Estimated by a model fitted to DFT

| Crystal | Theory | Remark | Work of separation [J/m^2] |
|---|---|---|---|
| tetragonal Pt₃Ge (101) grown on hexagonal VB₂ (101̄1) | ML-r²SCAN+rVV10 | - | 3.02 |
| tetragonal In (101) grown on orthorhombic Ba₃P₄ (110) | ML-r²SCAN+rVV10 | this method failed a lab check: work of separation | 0.76 |
| cubic TmMg (100) grown on hexagonal V₂AlC (101̄0) | ML-r²SCAN+rVV10 | - | 2.46 |
| cubic SmRh (111) grown on tetragonal NaMgAs (101) | ML-r²SCAN+rVV10 | this method failed a lab check: work of separation | 1.46 |
| P21/m V2O5(001) on P63mc PbI2(0001) | ML-r²SCAN+rVV10 | - | 0.17 |
| hexagonal YCu₅ (0001) grown on rhombohedral Sb₂Te₂Se (0001) | ML-r²SCAN+rVV10 | this method failed a lab check: work of separation | 1.17 |
| CuZn(110) on NbN(001) (rock salt structure) | ML-r²SCAN+rVV10 | this method has passed no lab check, and failed one on pairs that react | 1.81 |
| tetragonal Rb₂HgO₂ (101) grown on orthorhombic ZnSb (001) | ML-r²SCAN+rVV10 | - | 0.26 |
| tetragonal AlInAs₂ (100) [zincblende (110)] grown on rhombohedral NaHF₂ (011̄2) | ML-r²SCAN+rVV10 | - | 0.7 |
| orthorhombic Cu₂CdSiSe₄ (010) grown on tetragonal Ga₂Te₅ (100) | ML-r²SCAN+rVV10 | - | 0.3 |
| cubic AlSb (111)A grown on cubic CdS (111)A | ML-r²SCAN+rVV10 | - | 1.18 |
| I4/mmm In(101) on Fm-3m Co2MnSi(110) | ML-r²SCAN+rVV10 | - | 2.16 |